Wherever a method is named below, the value is a machine-learned estimate of what it would give, not a calculation or measurement. Some random noise has been added.

The ML-predicted r2SCAN+rVV10 prediction for the relaxed interfacial work of separation of a layer of In(101) on a substrate of TiSi-ended Mn5Si3-type Ti5Si3(0001) with N at 8.4 atoms per nm² sandwiched between them (remark: this method has passed no lab check, and failed one on pairs that react) is 1.0 J/m2.
Our ML-predicted r2SCAN estimate of the segregation energy per atom (most stable interface position minus a position inside the semiconductor) for interstitial W in the interfacial region of TaRh3 (relaxed from COD 1537859)/Si(110) (remark: an idealized interface) is -1.98 eV.
ML-predicted HSE06 predicts the pair binding energy (energy of the isolated neutral defects minus that of the neutral pair) for Zr at an interstitial site with one Li atom in an interstitial position as its nearest neighbour in Si (Fd-3m) to be 0.8 eV.
For In substituting for Si at the Si(001) face beneath a layer of amorphous Al0.6Si0.4O1.7 (remark: an idealized interface; a learned potential made the glass), ML-predicted r2SCAN gives the best-site segregation energy (interface minus semiconductor interior) as -0.24 eV.
The dopant segregation energy (positive if the dopant prefers the semiconductor interior to every interface site) that ML-predicted r2SCAN assigns to a single Hf interstitial located at the Si(001)/Y5Sn3 boundary (remark: an idealized interface) is about -1.71 eV.
We consider monolayer MoSe2 with a single Cr adatom sitting right next to S at a site normally held by Se, for which the ML-predicted HSE06 binding energy (neutral pair relative to its separate neutral parts, positive if bound) is about -1.0 eV.
For the work of separation (relaxed separated slabs minus the joined interface, per unit area, with the impurity on its preferred side) of Bi(0001) deposited over Cl at 1.86 monolayer coverage on fluorite-type ThO2(111) (remark: not checked against measurements), ML-predicted r2SCAN yields 0.5 J/m2.
With exchange and correlation described by ML-predicted HSE06, the pairwise binding energy for the Ru_i defect and an extra Ta atom between lattice sites side by side in zinc-blende GaSb (remark: all defects neutral) is 1.83 eV.
Density functional theory with ML-predicted HSE06 puts the defect-pair binding energy (all species neutral, positive for attraction) for the nearest-neighbour pair of a single Ru interstitial and W at an interstitial site in HfSiO4 at 1.0 eV.
With the ML-predicted HSE06 functional, the defect binding energy (pair and separate parts all uncharged, positive means bound) for the first-neighbour pair formed by an extra Ni atom between lattice sites and Cr occupying one Ga site in In0.5Ga0.5As, with In and Ga in alternate (001) planes (the real alloy is mostly random) works out to 0.8 eV.
Based on ML-predicted r2SCAN+rVV10, the relaxed separation work (lower of the values for leaving the impurity on the film or on the substrate) for an interface holding 8.2 S atoms per square nanometre between Tl(0001) and ruthenium diboride-type OsB2(110) (remark: this method has passed no lab check, and failed one on pairs that react) is estimated at 1.00 J/m².
[ML-predicted HSE06] The binding energy (separated minus paired, all defects neutral) for the nearest-neighbour configuration of O at an interstitial site and one Cl atom in place of a host As atom in In0.5Ga0.5As, with In and Ga in alternate (001) planes (the real alloy is mostly random) is about 1.24 eV.
If ML-predicted r2SCAN+rVV10 is used for the In(101)-on-molybdenum disilicide-type WSi2(001) interface carrying 8.5e14 S atoms per square centimetre (remark: this method has passed no lab check, and failed one on pairs that react), the resulting work of adhesion (energy per area to part the interface into relaxed surfaces, leaving the impurity where the energy is lower) is 0.9 J/m2.
For the dopant segregation energy for an extra F atom between lattice sites at the interface that SiGe(110) forms with Al (remark: an idealized interface), the ML-predicted r2SCAN value is -1.6 eV.
For the Pd(001)/baddeleyite-type HfO2(-111) junction incorporating Si at a dose of 2.3e14 cm^-2 (remark: this method failed a lab check: a work of adhesion's change between two substrates), the film-substrate work of separation (including relaxation, with the impurity remaining on the surface where it is more stable) at the ML-predicted r2SCAN+rVV10 level of theory is about 1.5 J/m².
